Calculated results with some random noise added

Formula & System & Theory & Remark & Result \\
\hline
aluminum nitride & C$_\text{N}$-Be$_\text{Al}$ pair & approximate HSE06 & Be_Al–C_N(+4) may not be converged & transition level (0/4+) below E$_c$ 5.18 eV \\
sapphire (aluminum oxide) & Ge$_\text{Al}$-Ca$_\text{Al}$ pair & approximate HSE06 & - & transition level (2-/0) below E$_c$ 2.12 eV \\